Estimated by a model fitted to DFT

The Be_Mo-P_S pair in bulk 2H-MoS2 was studied in ML-HSE06, where its equilibrium binding energy at mid-gap equals 0.46 eV.

Within ML-estimated HSE06, interstitial Mn in charge state +3 in wurtzite ZnO is found to have a kinetic barrier to long-range diffusion of 0.94 eV.

Within ML-HSE06, barium migration by the vacancy mechanism in C (Fd-3m) (diamond-cubic, on C's site, paired with a vacancy of C, charge +2) is found to have an activation energy for migration of 9.17 eV.

Al on Si's site next to Se on O's site in α-quartz SiO2 was studied in estimated HSE06 (remark: shallow levels aren't counted), where its transition level below conduction band (0/-1) equals 4.55 eV.

Within ML-estimated HSE06, a complex of substitutional Se on the C sublattice and Y replacing a Si atom in 4H-SiC is found to have a fixed-charge binding energy for Se_C(+2) + Y_Si(-1) → Se_C–Y_Si(+1) of 1.4 eV.

Within ML-HSE06, substitutional Re on the Zr site directly beside one Si atom in place of a host Hf atom in HfZrO4 (Pc) (an ordered alloy) is found to have a binding energy (positive if they attract) (Re_Zr(+1) + Si_Hf(0) → Re_Zr–Si_Hf(+1)) of 0.28 eV.

Within ML-HSE06, a single Ge vacancy in the first coordination shell of substitutional S on the O site in α-quartz GeO2 (remark: shallow levels aren't counted) is found to have a +1/0 thermodynamic level below the CBM of 2.62 eV.

A nearest-neighbor pair of a Ni atom at an interstitial site and As substituting for Sn in rutile SnO2 was studied in estimated HSE06, where its binding energy (positive if they attract) (As_Sn(-1) + Ni_i(0) → As_Sn–Ni_i(-1)) equals 1 eV.